# Surrogate-model predictions

- amorphous Ge68Ta17Cr15 oxide: ML-r2SCAN+rVV10 (remark: a learned potential made the glass) formation energy -2.10 eV/atom
- (ZrO2)0.476(Y2O3)0.22(SiO2)0.305 glass: ML-r2SCAN+rVV10 (remark: a learned potential made the glass) elastic modulus 112 GPa
- Y3CuCa3Ge2 (Pmmn): ML-r2SCAN B_0 49.6 GPa
- (SiO2)0.552(ZrO2)0.406(Al2O3)0.042 glass: ML-r2SCAN (remark: a learned potential made the glass) static dielectric constant 9.0
- a-MgZrO3/GaN interface: ML-r2SCAN with hybrid band edges (remark: a learned potential made the glass; this method failed a lab check) electron injection barrier 1.53 eV
- Na4CuO3 (Cc), (010) slab: ML-r2SCAN E_vac − E_VBM 2.55 eV
- AlInAs2(100) [zincblende (110)]/Ge3N4(10-10) heterojunction: ML-r2SCAN+rVV10 with HSE06 band edges valence band offset E_v(AlInAs2) − E_v(Ge3N4) 1.18 eV
- interface between Cr(110) and LiNbO3(11−20): ML-r2SCAN+rVV10 (remark: this method failed a lab check) interfacial cleavage energy 2.13 J/m²
- Sr3Ce2O6 (R-3c): ML-r2SCAN+U hole eff. mass 26.7 m0
- amorphous Nb42Ga37In21 oxide: ML-r2SCAN+rVV10 (remark: a learned potential made the glass) dens. 5.14 g/cm³
- Ti5Ge3 on InP(001): ML-r2SCAN interface energy -0.04 J/m²
- TbAs(100)/GeS2(001) junction: ML-r2SCAN+rVV10 (remark: this method failed a lab check) work of separation (WoS) 0.37 J/m²
- Ca28SeS3Br48 (C2): ML-r2SCAN+rVV10 hole eff. mass 9.0 m0
- Ba6NiAu2 (Pnnm): ML-r2SCAN formation energy -0.35 eV/atom
- Hf2FeGa3 (P63/mmc): ML-r2SCAN B_0 136 GPa
- In0.4375Al0.0625Ga0.5As/In0.75Ga0.25P on GaAs(001): ML-HSE06+SOC (remark: this method failed a lab check) valence band offset E_v(In0.4375Al0.0625Ga0.5As) − E_v(In0.75Ga0.25P) 0.51 eV
- amorphous Si63P27Sr10 oxide: ML-r2SCAN (remark: a learned potential made the glass) static dielectric constant 4.86
- Rb2Na2CeO4 (P-3m1), V_O defect: ML-DD-RSH-CAM (remark: further charges may be stable) E(0/-1) - E_VBM 5.19 eV
- film of ScB12 on N-terminated diamond(100): ML-r2SCAN interface energy 1.69 J/m²
- Tl(BF4)F (P-1), (001) slab: ML-r2SCAN+rVV10 surface energy σ 0.19 J/m²
- La8RuIrPt2 (P2/m): ML-r2SCAN plasma energy ħω_p 2.46 eV
- CoTa2O7F (P-3m1): ML-HSE06 estimated band gap E_g 0.99 eV
- YAuSb (P3m1): ML-r2SCAN, quasi-harmonic to first order mean linear thermal expansion coefficient at 300 K from r2SCAN 14.1 ×10⁻⁶ K⁻¹
- ThSiC2 (Pbca): ML-HSE06 formation energy -0.31 eV/atom
- Cu8Zn4Ge4Te15Se (Cm), (100) slab: ML-r2SCAN surface energy σ 0.37 J/m²
- interface between RuAl(110) and Pb-terminated PbTiO3(100): ML-r2SCAN+rVV10 with HSE06 band edges n-SBH 1.08 eV
- rhombohedral Al2O3(0001)/Y3TaO7(110) heterojunction: ML-r2SCAN+rVV10 with HSE06 band edges valence band offset E_v(Al2O3) − E_v(Y3TaO7) -0.84 eV
- Te17S83 glass: ML-r2SCAN+D3 (remark: a learned potential made the glass) formation energy 0.08 eV/atom
- Ni27Si57B16 glass: ML-r2SCAN (remark: a learned potential made the glass) dens. 4.68 g/cm³
- BaIr on amorphous ZrO2: ML-r2SCAN (remark: a learned potential made the glass; this method failed a lab check) eWF 3.56 eV
- 2L-Ta2CuF12: ML-r2SCAN+rVV10 (remark: this method failed a lab check) reversible work of separation per unit interface area 0.287 J/m²
- Nb6RhPt (Pm-3): ML-r2SCAN plasma energy ħω_p 3.13 eV